Neither calculated nor measured, every value below is a machine-learned model's estimate of what the named method would find. Some random noise has been added.

Note on the amorphous Ga2O3/Si(001) interface with the Ni interstitial (remark: an idealized interface; a learned potential made the glass): minimum segregation energy (interface minus semiconductor interior, at the most favourable site) with estimated r2SCAN is 0.0 eV.
For the CuZn(110)/ζ-Fe2N-type Mo2C(111) stack with S at 4.8 atoms per nm² between the layers (remark: not checked against measurements), the relaxed work of separation (cost per unit area of detaching the film, with the impurity on the more favourable face) expected from estimated r2SCAN is 1.33 J/m2.
Going by estimated r2SCAN, the segregation energy (final minus initial energy as the dopant leaves the semiconductor interior for the best interface site) for the amorphous AlLaO3/Ge(001) interface with N on the Ge sublattice (remark: an idealized interface; a learned potential made the glass) should be -1.08 eV.
The best-site segregation energy obtained with estimated r2SCAN for the Na/Si(110) heterointerface hosting the Se_Si substitutional defect (remark: an idealized interface) is about -3.1 eV.
The estimated r2SCAN result for the dopant segregation energy (best interface site relative to the semiconductor interior, negative if the interface is preferred) of an interface between Cd and Si(110) containing substitutional Bi (remark: an idealized interface) is -1.2 eV.
We report the estimated HSE06 pairing energy (isolated neutral defects minus neutral pair, positive if bound) for the nearest-neighbour configuration of a single Sb atom replacing Te and an empty Cd lattice site in zinc-blende CdTe as about 0.2 eV.
